Estimates, from a fitted model

For each compound: ML-estimated volume per atom [Å³]; ML-estimated melting point T_m [kelvins]; ML-estimated formation enthalpy [eV/atom]; ML-estimated rigidity modulus [GPa]
HoCuP2: 16.81 1500 -1.0 51
Sb2As3Se9: 26.4 720 -0.15 12.3
CeAlGe5: 20.0 1200 -0.37 45.0
Ge5Te8: 31.5 680 -0.12 10.4
EuSc2S4: 21.3 1800 -2.3 40.5
Mg3S2Te: 25.5 1600 -1.5 17.3
ScCu0.04Ag0.96O2: 13.72 2000 -2.5 42.9
PrTeF: 22.8 1700 -2.9 37.8
Tl3SnSe3: 29.5 670 -0.41 7.5
RbBH6C4N2F4: 11.71 480 -1.0 6.2
K2Yb5B3O13: 12.42 1900 -3.3 54
TeN2 (Pnnm): 19.29 550 0.70 16.4
LaTeBrO4: 17.66 1400 -2.2 31.2
Zn(ClO3)2: 14.31 470 -0.42 13.0
Sc2ZnO3F2: 12.14 1800 -3.5 57
ErFeAsO: 15.54 1800 -1.9 49.3
Ca2H2Fe2OP2: 13.46 1300 -1.2 44.5
PrBiTe2O (P4/nmm): 27.3 1400 -1.5 23.4
AsAuC2H6O2Se2: 13.83 490 -0.26 6.5
KBa4Ta3O12: 15.07 2000 -3.2 61
Sn5GeH6NCl3: 19.45 520 -0.38 10.5
NaBaOPO4: 14.19 1400 -2.7 30.7
CaBa2Fe(PO4)3: 13.63 1500 -2.9 40.5
Rb2ZnHg2Cl8: 29.5 570 -1.4 7.0
Al4Cu3O24V6: 12.03 1400 -2.4 49.6
Ca4P7Rh8: 15.50 1700 -1.0 76
LaGe2Os (P6/mmm): 20.4 1700 -0.61 51
Na2AgP: 21.9 920 -0.38 16.3
Cs2Rb2IrO4: 22.6 1100 -1.4 13.0
Na2Mg2Ni2O5: 11.06 1600 -2.0 49.4
NbO2Br (niobium dioxide bromide): 18.15 1200 -2.3 28.2
GaPd3C: 13.04 1200 -0.23 48.6